A fitted model's guesses for possibly hypothetical materials

1. monoclinic Ca2FeNb2Si3Sn2 (space group Cm): ML-HSE06 estimated band gap 0.00 eV
2. monoclinic Al3Li4Nb5O25Ti3 (111) surface (space group Cm), from the bulk band edges: ML-HSE06 ionization energy 7.87 eV
3. triclinic H7Na5O18S4 (space group P-1): ML-r2SCAN, quasi-harmonic to first order mean linear thermal expansion at 300 K by r2SCAN 24.5 10⁻⁶/K
4. orthorhombic BCl3 (boron(III) chloride) (space group Cmcm): ML-r2SCAN, quasi-harmonic to first order mean linear thermal expansion at 300 K by r2SCAN 32.2 10⁻⁶/K